| Formula | Theory | Remark | Separation work [J/m2] |
|---|---|---|---|
| CaMg2Sb2 (0001) [P-3m1] with a P (010) [Cmce] overlayer | ML-r²SCAN+rVV10 | this method failed a lab check | 0.48 |
| Fm-3m Rh(100) on I4/mmm SrO2(001) | ML-r²SCAN+rVV10 | this method failed a lab check | 2.62 |
| PbTe (110) [Fm-3m] with an InAs (110) [F-43m] overlayer, lattice match 2 | ML-r²SCAN+rVV10 | this method failed a lab check | 0.75 |
| Tl2S3 (110) [Cmc2_1] with a RbSmO2 (0001) [R-3m] overlayer | ML-r²SCAN+rVV10 | this method failed a lab check | 0.39 |
| LiNbO3 (11-20) [R3c] with a CoSi2 (110) [Fm-3m] overlayer | ML-r²SCAN+rVV10 | this method failed a lab check | 1.48 |
| YNbO4 (22-1) [C2/c] with a ZnSnP2 (100) [I-42d] overlayer | ML-r²SCAN+rVV10 | this method failed a lab check | 0.77 |
| Pna21 MgSiN2(010) on P42/mnm CoF2(110) | ML-r²SCAN+rVV10 | this method failed a lab check | 1.85 |
| I41/amd Sn(100) on Pc Ag2ZnSiS4(010) | ML-r²SCAN+rVV10 | this method failed a lab check | 0.48 |
| SiGe (110) [F-43m] with a V5Si3 (100) [I4/mcm] overlayer, lattice match 2 | ML-r²SCAN+rVV10 | this method failed a lab check | 3.37 |
| InGaO3 (11-20) [P6_3/mmc] with a SrBi2Ta2O9 (100) [Cmc2_1] overlayer | ML-r²SCAN+rVV10 | this method failed a lab check | 1.64 |
| Nb3Pt (110) [Pm-3n] with a Mg (0001) [P6_3/mmc] overlayer | ML-r²SCAN+rVV10 | this method failed a lab check | 2.79 |
| P-3m1 Nd2O3(01-11) on Fm-3m CeO2(111) | ML-r²SCAN+rVV10 | this method failed a lab check | 1.91 |